# ML estimates (not calculations)

Calculations on the junction between β-Al0.5In0.25Ga1.25O3 and β-AlGa0.5In0.5O3 grown on β-Al0.25Ga1.75O3(−201) with an ML model of a dielectric-dependent hybrid + spin-orbit coupling (remark: this method failed a lab check) yield a conduction band offset ΔE_c (positive if lower in β-Al0.5In0.25Ga1.25O3) of 0.00 eV.